Rough figures, taken from calculations and perturbed at random

compound, space group, system, theory, remark, result
cubic diamond (C), -, B in place of one C atom paired with a vacant C site, approximate HSE06, -, fixed-charge binding energy (q = -1) 0.81 eV
wurtzite GaN, -, As_N-P_N complex, approximate HSE06, -, thermodynamic +1/0 level above the valence band 0.94 eV
rhombohedral LaAlO3, -, Ca_La-V_O complex, approximate HSE06, -, reaction energy gain for Ca_La(-1) + v_O(+1) → Ca_La–v_O(0) 0.57 eV
AlN, P63mc, "interstitially diffusing Pd carrying total charge 0, wurtzite", approximate HSE06, -, activation energy for migration (within the (0 0 1) plane) 0.88 eV
monoclinic ZrO2, P21/c, titanium replacing a zirconium atom, approximate HSE06, -, thermodynamic +1/0 level above the valence band 0.86 eV
zinc-blende GaAs, -, Be substituting for Ga directly beside Ga occupying one As site, approximate HSE06, -, -1/-2 thermodynamic level (from VBM) 0.56 eV
bulk 2H-MoS2, -, 1NN complex of a single P atom replacing S with one P atom in place of a host S atom, approximate HSE06, P_S–P_S(0) has its parts in two layers, E_B (neutral) 0.96 eV
zinc-blende SiGe, -, "B_Ge-P_Si pair, an ordered alloy", approximate HSE06, P_Si(+1) can rearrange into a lower defect, binding energy of the 0 complex 0.17 eV
diamond cubic Si, -, complex of substitutional C on the Si site and Na at an interstitial site at nearest-neighbour separation, approximate HSE06, the host may rearrange around C_Si–Na_i(-1), transition level above valence band (+1/-1) 0.16 eV
cubic Y2O3, Ia-3, H_i defect immediately neighbouring H at an interstitial site, approximate HSE06, -, 0/-2 charge-state transition energy above the VBM 3.39 eV
4H-SiC, -, P on C's site next to interstitial H, approximate HSE06, -, binding energy for E_F pinned at the valence band's top -0.24 eV
fcc Ag, -, Co on Ag moving with a neighbouring V_Ag, approximate r2SCAN, -, migration barrier (in all three dimensions) 0.76 eV
bixbyite In2O3, Ia-3, Zn_In-Zr_In pair, approximate HSE06, -, binding energy of the 0 complex 0.42 eV
monoclinic HfO2, -, C on O's site next to S on O's site, approximate HSE06, a level of C_O–S_O may be missing, binding energy for C_O(+2) + S_O(0) → C_O–S_O(+2) 1.61 eV
α-quartz SiO2, P3221, As on Si's site next to As on Si's site, approximate HSE06, the host may rearrange around As_Si–As_Si(-2), complex binding energy for total charge -2 0.53 eV
HfZrO4, Pc, "N_O-W_Hf pair, an ordered alloy", approximate HSE06, the host may rearrange around N_O–W_Hf(+7); N_O–W_Hf(+7) may not be converged; N_O–W_Hf(+5) may not be converged; a level of N_O–W_Hf may be missing, distance of the +7/+5 level below the conduction band 4.98 eV
anatase TiO2, I41/amd, Al in place of one Ti atom, approximate HSE06, the host may rearrange around Al_Ti(+1), transition level for +1/0 relative to the VBM 0 eV
Ga2O3, C2/m, "interstitial H diffusion, β-phase, charge +1", approximate HSE06, -, energy barrier for diffusion (excluding formation) (along [0 1 0]) 0.6 eV
zinc-blende AlAs, -, La_Al bound to a nearest-neighbour Al vacancy in the -3 charge state, approximate HSE06, -, migration energy (in all three dimensions) 2.45 eV
wurtzite ZnO, -, Cu_Zn-Ga_Zn complex, approximate HSE06, -, E(+1/0) − E_VBM 2.66 eV
GaSb, F-43m, "Hf migration by the vacancy mechanism, zinc-blende, on Ga's site, paired with a vacancy of Ga, charge -2", approximate r2SCAN, "At the lowest form or the saddle a carrier is only weakly bound, and spreads over much of the supercell", diffusion barrier (in all three dimensions) 1.72 eV
sapphire (Al2O3), -, Al monovacancy and a single C atom replacing Al on neighbouring sites, approximate HSE06, v_Al can rearrange into a lower defect, binding energy in the neutral charge state 4.98 eV
"hafnon, HfSiO4", -, one Ti atom in place of a host Hf atom paired with the Y_Hf substitutional defect at nearest-neighbour distance, approximate HSE06, -, fixed-charge binding energy for Ti_Hf(-2) + Y_Hf(-1) → Ti_Hf–Y_Hf(-3) -0.55 eV
wurtzite BeO, -, H atom at an interstitial site beside Li at a Be site, approximate HSE06, -, binding energy (attraction positive) for Li_Be(-1) + H_i(+1) → Li_Be–H_i(0) 1.08 eV
bixbyite Sc2O3, -, Pt_int(0), approximate HSE06, -, long-range migration barrier (in all three dimensions) 1.31 eV
rock-salt MgO, -, Sc-on-Mg substitution and substitutional B on the Mg site on neighbouring sites, approximate HSE06, -, binding energy (positive if they attract) (B_Mg(+1) + Sc_Mg(+1) → B_Mg–Sc_Mg(+2)) -0.25 eV
germanium, -, In on Ge's site next to N on Ge's site, approximate HSE06, -, binding energy with the Fermi level at mid-gap 1.06 eV
hexagonal La2O3, -, Al_La-O_i complex, approximate HSE06, -, stabilization energy of the pair in Al_La(0) + O_i(0) → Al_La–O_i(0) -0.62 eV
h-BN, -, B_N-O_N complex, approximate HSE06, -, binding energy (positive if they attract) (between neutral defects) 3.46 eV
BAs, -, "vacancy-mediated S_As (V_As partner), q = 0, zinc-blende", approximate r2SCAN, "In r2SCAN the search met a form with two or more host atoms on other elements' sites, 4.0 eV under the path's top; The program warned of excitonic_instability at the lowest form or on the highest hop, so an electronic state may not be the lowest; At the highest saddle the closed shell isn't the lowest electronic state", migration barrier (in all three dimensions) 6.1 eV